Neural-network predictions for real and hypothetical materials (not calculations):

ML-r2SCAN with HSE06's shift run on amorphous Pb76Si22Ga2 oxide (remark: a learned potential made the glass; this method failed a lab check) finished: predicted Tauc gap = 3.10 eV
ML-r2SCAN with HSE06's shift run on glassy (Al2O3)0.77(Li2O)0.23 (remark: a learned potential made the glass; this method failed a lab check) finished: predicted Tauc gap = 5.56 eV
ML-r2SCAN with HSE06's shift run on glassy (ZnO)0.628(SrO)0.209(Y2O3)0.093(Al2O3)0.07 (remark: a learned potential made the glass; this method failed a lab check) finished: predicted Tauc gap = 3.29 eV
ML-r2SCAN with HSE06's shift run on glassy Y0.54Sc0.21Si0.19Al0.06O0.638N0.638 (remark: a learned potential made the glass; this method failed a lab check) finished: predicted Tauc gap = 3.55 eV
ML-r2SCAN with HSE06's shift run on glassy Ge26As10Te35S29 (remark: a learned potential made the glass; this method failed a lab check) finished: predicted Tauc gap = 0.90 eV
ML-r2SCAN with HSE06's shift run on amorphous Sb11Ge10Se47S32 (remark: a learned potential made the glass; this method failed a lab check) finished: predicted Tauc gap = 1.67 eV
ML-r2SCAN with HSE06's shift run on amorphous Si62Ta38 oxide (remark: a learned potential made the glass; this method failed a lab check) finished: predicted Tauc gap = 5.23 eV
ML-r2SCAN with HSE06's shift run on amorphous Zn23Ge7Te53Se17 (remark: a learned potential made the glass; this method failed a lab check) finished: predicted Tauc gap = 0.84 eV
ML-r2SCAN with HSE06's shift run on amorphous B44Si30Al26 oxynitride with 90% N (remark: a learned potential made the glass; this method failed a lab check) finished: predicted Tauc gap = 4.39 eV
ML-r2SCAN with HSE06's shift run on glassy Ge23As52Te25 (remark: a learned potential made the glass; this method failed a lab check) finished: predicted Tauc gap = 0.60 eV
ML-r2SCAN with HSE06's shift run on glassy (ZrO2)0.65(SiO2)0.35 (remark: a learned potential made the glass; this method failed a lab check) finished: predicted Tauc gap = 5.37 eV
ML-r2SCAN with HSE06's shift run on amorphous Sr32Si30B20Hf18 oxynitride with 42% N (remark: a learned potential made the glass; this method failed a lab check) finished: predicted Tauc gap = 4.15 eV